Estimates, from a fitted model

# ML-estimated high-frequency dielectric constant; ML-estimated band gap [eV]
Mg₂(Se₂O₅)(SeO₃) = 3.29 4.9
AlSbH4O6 = 2.88 5.0
Mg₀.₆Zn₀.₄O = 3.38 5.3
GeCl2O = 2.72 5.4
KBa₄B₃N₆ = 3.94 3.1
BaCl₀.₂F₁.₈ = 2.35 8.7
Te₄BiCoSb = 27.4 0.17
Be₃As₂ = 9.3 1.3
Y₂CuTe₄ = 9.8 0.55
AlSb₀.₀₅P₀.₉₅ = 7.6 2.2
CaLaPS = 7.3 1.6
cubic In₀.₉₇Al₀.₀₃P (F4̄3m) = 9.3 1.4
EuGa2B2O7 = 3.01 3.3
YMnPO = 8.3 0.9
RuAs₃ = 19.7 0.47
La2MgMnO6 = 4.90 2.3
Sn₀.₁Mg₀.₉I₂ = 4.37 3.7
BaLa₂Ta₂N₆ = 8.6 1.6
Pb₁.₈₃Mg₀.₃₄Nb₁.₆₆O₆.₃₉ = 5.7 3.6
V₂MgS₅ = 8.4 0.8
SrMg2As2 = 7.5 1.7
Hg₃CBr₉ = 4.17 3.1
ZnBi₂O₄ = 5.2 2.5
Fe0.98Te0.75Se0.25 = 11.9 0.54
tetragonal Ni₂ZnSnSe₄ (I4̄) = 13.8 0.70
Pt₀.₉₉Pd₀.₀₁Br₄ = 5.8 1.2
Sr₂MgP₂O₈ = 2.62 7.2
Sr₃Mn₅O₁₁ = 4.92 2.0
Cs10Ga3F19 = 2.12 8.3
Ge₂Sb₂Te₄S = 32.2 0.65
Sc₄ZnGa₂Ge₂S₁₂ = 6.7 2.1
MgSe4SiTl2 = 7.4 1.8